Estimates from a network trained on simulations for materials that may not exist:

ML-r2SCAN meta-GGA predicts that MnIn3B8Mo2 (Fmmm) has a bulk modulus of 147 GPa.